ML-r2SCAN+rVV10 gives a dilute Ag solute in Bi (#166) a heat of solution from its element of 1.09 eV. ML-r2SCAN meta-GGA gives a dilute Ir solute in Ga (#139) a heat of solution from its element of -0.63 eV. ML-r2SCAN meta-GGA predicts that a dilute Zr solute in Hf (#194) has a heat of solution from its element of 0.12 eV. ML-r2SCAN meta-GGA gives a dilute Sb solute in Zr (Pm-3n) a heat of solution from its element of -1.78 eV.